Formula  Functional  Remark  Result
β-Al1.5In0.25Ga0.25O3–β-(Al0.375Ga0.625)2O3 heterointerface on β-Al1.25In0.5Ga0.25O3(−201)  an ML model of a dielectric-dependent hybrid+SOC  this method failed a lab check  valence-band offset (β-Al1.5In0.25Ga0.25O3 minus β-Al0.75Ga1.25O3) -0.11 eV
PbTiO3/BiTmO3 on SrGeO3(001)  an ML model of a dielectric-dependent hybrid+SOC  this method failed a lab check  valence-band offset (PbTiO3 minus BiTmO3) -0.05 eV
Ba0.5Ca0.5ZrO3–La0.5Bi0.5In0.5Y0.5O3 heterointerface on LaScO3(001)  an ML model of a dielectric-dependent hybrid+SOC  this method failed a lab check  valence-band offset (Ba0.5Ca0.5ZrO3 minus La0.5Bi0.5In0.5Y0.5O3) -1.29 eV
β-Al1.5In0.25Ga0.25O3–β-AlGaO3 heterointerface on β-In0.25Ga1.75O3(−201)  an ML model of a dielectric-dependent hybrid+SOC  this method failed a lab check  valence-band offset (β-Al1.5In0.25Ga0.25O3 minus β-AlGaO3) -0.05 eV
SrTi0.25Ge0.75O3–Sr0.5Pb0.5ZrO3 heterointerface on NaTa0.5Nb0.5O3(001)  an ML model of a dielectric-dependent hybrid+SOC  this method failed a lab check  valence-band offset (SrTi0.25Ge0.75O3 minus Sr0.5Pb0.5ZrO3) -1.01 eV
Sr0.5Pb0.5HfO3–BaHf0.5Sn0.5O3 heterointerface on Sr0.5Ca0.5HfO3(001)  an ML model of a dielectric-dependent hybrid+SOC  this method failed a lab check  valence-band offset (Sr0.5Pb0.5HfO3 minus BaHf0.5Sn0.5O3) 1.32 eV
LaScO3–NaTaO3 heterointerface on SrHfO3(001)  an ML model of a dielectric-dependent hybrid+SOC  this method failed a lab check  valence-band offset (LaScO3 minus NaTaO3) -0.11 eV
Ba0.5Sr0.5TiO3–SrZrO3 heterointerface on YInO3(001)  an ML model of a dielectric-dependent hybrid+SOC  this method failed a lab check  valence-band offset (Ba0.5Sr0.5TiO3 minus SrZrO3) 0.89 eV
SrZr0.5Hf0.5O3–PbHf0.25Ti0.75O3 heterointerface on Ba0.5Pb0.5TiO3(001)  an ML model of a dielectric-dependent hybrid+SOC  this method failed a lab check  valence-band offset (SrZr0.5Hf0.5O3 minus PbHf0.25Ti0.75O3) -1.46 eV
KNbO3–Ba0.5Sr0.5ZrO3 heterointerface on SrZrO3(001)  an ML model of a dielectric-dependent hybrid+SOC  this method failed a lab check  valence-band offset (KNbO3 minus Ba0.5Sr0.5ZrO3) 0.70 eV
β-Ga2O3/β-Al1.25Ga0.75O3 on β-Ga2O3(001)  an ML model of a dielectric-dependent hybrid+SOC  this method failed a lab check  valence-band offset (β-Ga2O3 minus β-Al1.25Ga0.75O3) 0.19 eV
K0.5Ag0.5Ta0.5Nb0.5O3–SrZrO3 heterointerface on PrScO3(001)  an ML model of a dielectric-dependent hybrid+SOC  this method failed a lab check  valence-band offset (K0.5Ag0.5Ta0.5Nb0.5O3 minus SrZrO3) 0.76 eV